Q: What does ML-r2SCAN meta-GGA give for NiCo5 (Cmmm)?
A: The interband ε2 (3 eV) is 15.7.

Q: What does ML-r2SCAN meta-GGA give for AuPb3Rh15Pt2Al19 (R3)?
A: The interband ε2 (3 eV) is 12.0.